Estimated by a model fitted to DFT

## SiC (P63mc), N on Si moving with a neighbouring V_Si in charge state +2, 4H
estimated HSE06 results
migration barrier: 7.27 eV

## cubic Sc2O3 (Ia-3), Ti on Sc's site next to a vacancy of O
ML-estimated HSE06 results
binding energy for Ti_Sc(-1) + v_O(-1) → Ti_Sc–v_O(-2): 0.16 eV

## β-Ga2O3, single Sn atom replacing Ga and an interstitial Ni atom on neighbouring sites
ML-predicted HSE06 results
binding energy (Fermi level at the conduction band's bottom): 0.08 eV

## Si3N4, Bi interstitial with charge +1, β-phase
estimated r2SCAN results
migration enthalpy: 0.15 eV

## HfZrO4 (Pc), B on Zr's site next to interstitial N, an ordered alloy
ML-predicted HSE06 results
complex binding energy, B_Zr(-1) + N_i(0) → B_Zr–N_i(-1): 1.26 eV

## diamond-cubic Ge, nearest-neighbour pair of the C_Ge substitutional defect and an interstitial N atom
ML-HSE06 results
remark: shallow levels aren't counted
thermodynamic charge transition level (+1/0) from the valence band: 0.23 eV

## wurtzite AlN (P63mc), Ti at an Al site beside an In_Al substitution
ML-HSE06 results
remark: shallow levels aren't counted
(+1/0) level measured from the valence band maximum: 3.56 eV

## wurtzite ZnO (P63mc), complex of Si replacing a Zn atom and a Co interstitial
ML-predicted HSE06 results
binding energy (positive if they attract) (between neutral defects): -0.86 eV